{"compound": "Au3GaAl2", "space_group": "#11", "method": "ML-DFT-r2SCAN", "plasma frequency [eV]": 5.7}
{"compound": "LaPdAu4", "space_group": "#221", "method": "ML-DFT-r2SCAN", "formation energy [eV/atom]": -0.5}